Surrogate-model predictions for real and hypothetical materials:

Task: estimate the ML-r2SCAN+rVV10 with HSE06 band edges result for HfSiO4(100) (I41/amd) with a TiRe(110) (Pm-3m) overlayer (remark: this method failed a lab check).
Answer: electron barrier 2.42 eV

Q: What does ML-r2SCAN+rVV10 with HSE06 band edges give for ZnSnAs2(110) (I-42d) with a TaO2(100) (P42/mnm) overlayer (remark: this method failed a lab check)?
A: The electron barrier is 0.11 eV.

Task: estimate the ML-r2SCAN+rVV10 with HSE06 band edges result for NaCl(110) (Fm-3m) with a Ba3SnO(111) (Pm-3m) overlayer (remark: this method failed a lab check).
Answer: electron barrier 1.04 eV

Q: What does ML-r2SCAN+rVV10 with HSE06 band edges give for Fd-3m ScNi2(110) on I-42m Ag2ZnSnS4(110) (remark: this method failed a lab check)?
A: The electron barrier is 0.21 eV.

Q: What does ML-r2SCAN+rVV10 with HSE06 band edges give for I41md NbAs(001) on P63mc AlN(10-10), fit 2 (remark: this method failed a lab check)?
A: The electron barrier is 2.60 eV.

Q: What does ML-r2SCAN+rVV10 with HSE06 band edges give for NiBr2(0001) (R-3m) with an Y2BiO2(001) (I4/mmm) overlayer (remark: this method failed a lab check)?
A: The electron barrier is 1.12 eV.

Task: estimate the ML-r2SCAN+rVV10 with HSE06 band edges result for InSiTe3(0001) (P-31m) with a Mo3Te4(11-20) (R-3) overlayer (remark: this method failed a lab check).
Answer: electron barrier 0.35 eV

Q: What does ML-r2SCAN+rVV10 with HSE06 band edges give for WSe2(0001) (P63/mmc) with a TaSb2(20-1) (C2/m) overlayer (remark: this method failed a lab check)?
A: The electron barrier is 1.01 eV.

Q: What does ML-r2SCAN+rVV10 with HSE06 band edges give for Im-3m Fe(110) on F-43m ScNiSb(110) (remark: this method failed a lab check)?
A: The electron barrier is 0.17 eV.

Q: What does ML-r2SCAN+rVV10 with HSE06 band edges give for Si3Ge(110) (P-4m2) [diamond structure (100)] with a WSi2(001) (I4/mmm) overlayer (remark: this method failed a lab check)?
A: The electron barrier is 0.45 eV.

Q: What does ML-r2SCAN+rVV10 with HSE06 band edges give for MgO(100) (Fm-3m) with a Cu(111) (Fm-3m) overlayer, fit 2 (remark: this method failed a lab check)?
A: The electron barrier is 3.65 eV.

Q: What does ML-r2SCAN+rVV10 with HSE06 band edges give for CaSb2O6(11-20) (P-31m) with a NbB(001) (Cmcm) overlayer (remark: this method failed a lab check)?
A: The electron barrier is 0.59 eV.